Neural-network predictions for possibly hypothetical materials

Crystal; Symmetry; Case; Theory; Result
Zr6AuBi; I4/mmm; neutral Bi vacancy, Bi-rich; ML-r2SCAN; defect formation energy 3.14 eV
Ca₂P₂Se₆; P2₁/c; P_Se–Se_P double antisite, charge: 0; ML-r2SCAN+rVV10; energy to exchange two nearby atoms 3.55 eV
CaMgBe₂Te₄; I4̄; (301) facet, from the bulk band edges; ML-HSE06; ionization potential 5.64 eV
Zr3VGa2N2; P3m1; (10-10) surface; ML-RPBE; adsorption energy of NH2 by RPBE -0.88 eV
Mg₂Ir₂Sn; Immm; point defect v_Ir⁰, Ir-rich; ML-r2SCAN; defect formation energy 1.32 eV
Nd₂AlNi₂; P4/mbm; -; ML-r2SCAN; resistivity at 300 K 56 μΩ cm
CrCu₄Mo₂WO₁₆; I2₁2₁2₁; -; ML-r2SCAN; mean electron mass 14.1 electron masses
Ca₂Ni₃P₄; P4̄m2; -; ML-r2SCAN+rVV10, quasi-harmonic to first order; mean linear thermal expansion at 300 K by r2SCAN 12.9 10⁻⁶/K